Output of a DFT surrogate for possibly hypothetical materials (not simulated directly)

interface between Cu(111) and α-cristobalite-type SiO2(001) by ML-r2SCAN+rVV10 (remark: this method failed a lab check) => work of adhesion (limited to the metal's work of cohesion) 1.62 J m-2
AlNbO4 (aluminum niobate) in C2/m, monoclinic by ML-r2SCAN meta-GGA => Eb (electron polaron) 321 meV